V7W7Se24 (Pmm2) was studied in ML-r²SCAN, where its imaginary part of the interband dielectric function at 5 eV equals 11.1.
Sr2CaZn9As12O42 (P42/mnm) was studied in ML-r²SCAN, where its vibrational contribution to the free energy at 200 K equals 63.2 meV per atom.
ZnAl2GeP4 (I-4) was studied in ML-HSE06, where its electronic polarizability equals 27.8 Å³ per formula unit.
ScHfAlSi2 (Imm2) was studied in ML-r²SCAN, where its θ_Debye equals 476 K.